These calculated values have been blurred a little, so none is exact.

For a complex of a substitutional carbon impurity at the oxygen site and a copper interstitial defect (C_O–Cu_i) in low quartz (O2Si), the binding energy (positive if they attract) (between neutral defects) expected from approximate HSE06 is 4.31 eV.
Estimated binding energy (positive if they attract) (between neutral defects) for a complex of a substitutional boron impurity at the silicon site and a substitutional germanium impurity at the silicon site (B_Si–Ge_Si) in β-N4Si3 (P6_3/m) (approximate HSE06): about 0.3 eV.
The value we adopt for the approximate HSE06 binding energy (positive if they attract) (between neutral defects) of a complex of a substitutional arsenic impurity at the nitrogen site and a substitutional boron impurity at the gallium site (As_N–B_Ga) in wurtzite GaN (P6_3mc) is 1.10 eV.
The approximate HSE06 data give the binding energy (positive if they attract) (between neutral defects) for a complex of a substitutional aluminum impurity at the zinc site and a substitutional tin impurity at the indium site (Al_Zn–Sn_In) in GaInO4Zn (P2/m, chemically ordered alloy) as -0.13 eV.
For a complex of a substitutional aluminum impurity at the hafnium site and a substitutional lanthanum impurity at the zirconium site (Al_Hf–La_Zr) in HfO4Zr (Pc, chemically ordered alloy) (remark: Al_Hf–La_Zr(0) can rearrange into a lower defect; the host may rearrange around Al_Hf–La_Zr(0); Al_Hf–La_Zr can rearrange into a lower defect), we find the approximate HSE06 binding energy (positive if they attract) (between neutral defects) to be about 1.6 eV.
For the binding energy (positive if they attract) (between neutral defects) of a complex of a substitutional lutetium impurity at the hafnium site and a substitutional niobium impurity at the hafnium site (Lu_Hf–Nb_Hf) in m-HfO2, approximate HSE06 yields about 3.43 eV.
According to approximate HSE06, the binding energy (positive if they attract) (between neutral defects) for a complex of substitutional aluminum and substitutional aluminum (Al_Ge–Al_Ge) in alpha-Ge (remark: Al_Ge–Al_Ge(0) may not be converged) equals -0.33 eV.
If approximate HSE06 is used for a complex of a substitutional oxygen impurity at the nitrogen site and a substitutional oxygen impurity at the nitrogen site (O_N–O_N) in h-BN (P6_3/mmc), the resulting binding energy (positive if they attract) (between neutral defects) is about 2.56 eV.
The binding energy (positive if they attract) (between neutral defects) obtained with approximate HSE06 for a complex of a substitutional carbon impurity at the oxygen site and a substitutional carbon impurity at the oxygen site (C_O–C_O) in ferroelectric orthorhombic HfO2 (remark: a level of C_O–C_O may be missing) is 5.1 eV.
With the approximate HSE06 functional, the binding energy (positive if they attract) (between neutral defects) for a complex of a substitutional magnesium impurity at the aluminum site and a substitutional sulfur impurity at the nitrogen site (Mg_Al–S_N) in wurtzite AlN (P6_3mc) works out to about 5.20 eV.
Density functional theory with approximate HSE06 puts the binding energy (positive if they attract) (between neutral defects) for a complex of a substitutional sodium impurity at the tin site and a tin vacancy defect (Na_Sn–v_Sn) in α-OSn (P4/nmm) at -0.01 eV.
If you need the binding energy (positive if they attract) (between neutral defects) for a complex of a substitutional fluorine impurity at the oxygen site and a substitutional hafnium impurity at the silicon site (F_O–Hf_Si) in alpha-quartz O2Si (P3_221) (remark: the host may rearrange around F_O(0)), approximate HSE06 gives about 0.6 eV.
